Rough figures, taken from calculations and perturbed at random.

According to approximate HSE06 hybrid DFT, the (+/2+) defect level below the bottom of the conduction band for interstitial H next to interstitial O in beta-Ga2O3 (C2/m) equals 3.9 eV.
For a system consisting of Sr on Zr's site in monoclinic ZrO2 (P21/c) (remark: the host may rearrange around Sr_Zr(0)), the approximate HSE06 hybrid DFT (2−/0) defect level below the bottom of the conduction band is 4.03 eV.
The short answer is that the approximate HSE06 hybrid DFT (3−/2−) defect level below the bottom of the conduction band for Al on Si's site next to Si on Hf's site in HfSiO4 (I41/amd) (remark: Al_Si–Si_Hf can rearrange into a lower defect) is 1.8 eV.
Modelling C on Al's site next to a vacancy of Al in alpha-Al2O3 (R-3c) with approximate HSE06 hybrid DFT, one finds that the donor ionization energy (0/+) is 6.95 eV.
Modelling beryllium substituting for aluminum paired with an aluminum vacancy in wurtzite AlN (remark: Be_Al–v_Al can rearrange into a lower defect) with approximate HSE06 hybrid DFT, one finds that the (2−/−) defect level below the bottom of the conduction band is about 2.83 eV.
